Surrogate-model predictions

| crystal | system | functional | reaction energy gain for Mg_Hf(0) + Te_O(+2) → Mg_Hf–Te_O(+2) [eV] |
|---|---|---|---|
| monoclinic HfO2 | substitutional Te on the O site in the first coordination shell of the Mg-on-Hf substitution | ML-predicted HSE06 | 4.32 |